Crystal, Space group, Theory, Remark, Estimated energy band gap [eV]
BaTlGaSb₂, Pmna, ML-DFT-r2SCAN, -, 0.1
In₂SiNiAsN₅, P2₁, ML-r2SCAN+rVV10, -, 0.8
Pd₁₆ScB₁₅Se₃₂, I4̄, ML-r2SCANh, -, 0.5
DyMgBeSi₂, I4/mmm, ML-r2SCAN+rVV10, 4f levels left out, 0.0